Surrogate-model predictions (not simulated directly).

With ML-HSE06, we obtain for Hf$_{3}$TiO$_{4}$S$_{4}$ (No. 99) a predicted band-gap energy of 1.19 eV.
With ML-HSE06, we obtain for V2P2O7·2H2O (P21/c) a predicted band-gap energy of 3.30 eV.
Calculations on Ra$_{6}$Ti$_{3}$Te$_{2}$O$_{18}$ (No. 2) with ML-HSE06 yield a predicted band-gap energy of 4.43 eV.
With ML-HSE06, we obtain for Ca$_{2}$IrO$_{4}$ (No. 142) a predicted band-gap energy of 0.47 eV.